The following values are all machine-learning estimates of the named functional's results, rather than calculations or measurements. Some random noise has been added.

The estimated r2SCAN functional places the relaxed separation energy per unit area for the Ru(0001)/LiTaO3(10-10) (lithium niobate structure) interface with an amount of F equivalent to 0.62 ML (remark: not checked against measurements) at about 1.1 J/m2.
Entry for Pt(001) on IrO2(110) (rutile structure) with H at a dose of 1.3e15 cm^-2 between them (remark: this method has passed no lab check, and failed one on pairs that react): estimated r2SCAN+rVV10 relaxed film-substrate work of separation = 1.2 J/m2.
For Li at an interstitial site and S at an interstitial site in adjacent positions in the zinc-blende GaP lattice, the estimated HSE06 association energy (energy released on pairing, with all species neutral) is 1.5 eV.
At the estimated r2SCAN level, the bulk-to-interface segregation energy for the Ti3Ir/Si(110) heterointerface hosting Sn on a host lattice site (remark: an idealized interface) is about -0.5 eV.
For a film of NiAl(110) on Hf-ended SrHfO3(101) (orthorhombic perovskite structure) with an amount of N equivalent to 0.58 ML at the interface (remark: not checked against measurements), the separation energy per unit area (after relaxation, impurity kept on the side that minimizes the energy) expected from estimated r2SCAN is about 1.1 J/m².
In estimated HSE06, the pair binding strength (energy by which the neutral pair lies below its separate neutral constituents) associated with the nearest-neighbour configuration of N at a site normally held by As and the B vacancy in BAs is about 2.12 eV.
Based on estimated HSE06, the pair binding energy (neutral charge states, negative if unbound) for one Cd atom in place of a host Si atom in the first coordination shell of the Na_i defect in hafnon, HfSiO4 is estimated at about 7.0 eV.
The entry for interstitial Au placed at the HfGe2-on-Si(110) interface (remark: an idealized interface) records the estimated r2SCAN segregation energy (final minus initial energy as the dopant leaves the semiconductor interior for the best interface site) as -2.3 eV.
In estimated HSE06, the interstitial-to-cluster binding energy associated with a single N interstitial attached to the dopant-decorated vacancy Sn3V in Si (remark: all defects neutral) is about 3.6 eV.
At the estimated HSE06 level, the binding energy (drop in energy from two distant neutral defects to one neutral pair) for a pair of adjacent defects in zinc-blende GaAs comprising an interstitial Cl atom and an interstitial Al atom is about 1.1 eV.
In the case of the centre in monolayer MoTe2 resulting from the capture of one B atom adsorbed on the sheet by a single Mo vacancy, the pairing energy (isolated neutral defects minus neutral pair, positive if bound) from estimated HSE06 is 1.1 eV.
Applied to an interface between Re and SiGe(001) containing one Pd atom in an interstitial position (remark: an idealized interface), estimated r2SCAN gives the solute segregation energy (energy with the dopant at its preferred interface site less that with it in the semiconductor) as -1.7 eV.
Estimated r2SCAN predicts the dopant segregation energy (best interface site relative to the semiconductor interior, negative if the interface is preferred) for an interface between Cr and Si(001) containing As occupying one Si site (remark: an idealized interface) to be about -0.4 eV.
